These calculated values have been blurred a little, so none is exact

m-hafnia, O(i)–Sn(Hf)
functional: approximate HSE06 hybrid DFT
trap level E_t − E_v (2-/0): 2.71 eV